Rough figures, taken from calculations and perturbed at random

{"formula": "rutile GeO2", "case": "Sb_Ge-H_i complex", "xc": "approximate HSE06", "energy released by the reaction Sb_Ge(+1) + H_i(+1) → Sb_Ge–H_i(+2) [eV]": -0.28}
{"formula": "ferroelectric orthorhombic HfO2", "case": "Sc-on-Hf substitution next to Si substituting for Hf", "xc": "approximate HSE06", "binding energy (positive if they attract) (Sc_Hf(-1) + Si_Hf(-2) → Sc_Hf–Si_Hf(-3)) [eV]": 0.09}
{"formula": "monoclinic ZrO2", "case": "Hf on the Zr site next to a Ti_Zr substitution", "xc": "approximate HSE06", "complex binding energy for total charge +1 [eV]": -0.55}
{"formula": "β-Ga2O3", "case": "Fe_Ga-S_O pair", "xc": "approximate HSE06", "remark": "Fe_Ga–S_O(+5) may not be converged; the host may rearrange around Fe_Ga–S_O(+5); S_O(+4) may not be converged; the host may rearrange around S_O(+4)", "energy gain upon Fe_Ga(+1) + S_O(+4) → Fe_Ga–S_O(+5) [eV]": 0.66}
{"formula": "α-Al2O3", "sg": "R-3c", "case": "nearest-neighbour configuration of Ca occupying one Al site and a single C atom replacing O", "xc": "approximate HSE06", "remark": "C_O–Ca_Al(-3) has rearranged away from the named sites", "binding energy at E_F = the conduction band's bottom [eV]": -0.28}
{"formula": "diamond cubic Si", "sg": "Fd-3m", "case": "silicon vacancy paired with an extra, interstitial hydrogen atom", "xc": "approximate HSE06", "neutral-state association energy [eV]": 2.75}
{"formula": "germanium", "case": "Si_Ge-H_i pair", "xc": "approximate HSE06", "E_B (neutral) [eV]": 0.35}
{"formula": "Cu2O", "sg": "Pn-3m", "case": "Na on Cu's site next to interstitial H", "xc": "approximate HSE06", "fixed-charge binding energy (q = 0) [eV]": 0.09}
{"formula": "wurtzite GaN", "case": "complex of magnesium on the gallium site and zinc substituting for gallium", "xc": "approximate HSE06", "binding energy (Fermi level at the conduction band's bottom) [eV]": -0.7}